Approximate values: calculated results with some random noise added.

The approximate r2SCAN with hybrid band edges number for the valence band offset (VBO, barrier for holes) of GaScO$_{3}$ on an indium arsenide substrate (remark: a learned potential made the glass; this method failed its lab check) is 2.64 eV.
The approximate HSE06 + spin-orbit coupling n-SBH change for B_Si at the a-Ti$_{0.50}$Si$_{0.50}$/Si contact (plane 5, site 1, 4 Si neighbours, sample 3) is about 1.09 eV.
What does approximate HSE give for the E$_{mig}$ for 3D diffusion of interstitial potassium diffusion in zinc blende GaAs (q=+1)? 1.43 eV.
The approximate HSE data give the (2-/-) level relative to the valence band maximum for the complex formed by substitutional tungsten on the hafnium site and hydrogen at an interstitial site in HfZrO$_{4}$ (Pc, atomically ordered alloy) as 5.2 eV.
